compound; space group; system; method; remark; result
hexagonal C (0001)/orthorhombic FeAl₃Si₂ (110), fit 2; -; -; ML-r2SCAN+rVV10; this method failed a lab check; interfacial work of separation 0.3 J/m²
Pt7Ag4; C2/m; (10-1) surface; ML-RPBE; -; Ead of O using RPBE 1.4 eV
a-Si₂₆.₁Ca₉.₇Al₈.₄O₁₈.₄N₃₇.₄; -; -; ML-r2SCAN+rVV10; a learned potential made the glass; volumetric mass density 3.0 g/cm³
C40-structured TaSi₂ (101̄1)/W (110) interface; -; -; ML-r2SCAN+rVV10; this method failed a lab check; interfacial work of separation 4.5 J/m²
tetragonal Cu₂CdGeTe₄ (001) with a hexagonal MoS₂ (0001) overlayer; -; -; ML-r2SCAN+rVV10 with HSE06 band edges; -; Ev(MoS₂) - Ev(Cu₂CdGeTe₄) -0.8 eV
Hf2Ir2Al; Immm; -; ML-r2SCAN; -; plasma frequency 4.5 eV
junction between β-(AlₓGa₁₋ₓ)₂O₃ (x = 0.375) and β-AlGaO₃ (substrate: β-In₀.₂₅Ga₁.₇₅O₃(001)); -; -; an ML model of a dielectric-dependent hybrid + SOC; this method failed a lab check; Ev(β-Al₀.₇₅Ga₁.₂₅O₃) - Ev(β-AlGaO₃) 0.1 eV
PdGa in contact with Si (111), with Mg segregated at the interface; -; -; ML-r2SCAN; -; interfacial energy σ 0.5 J/m²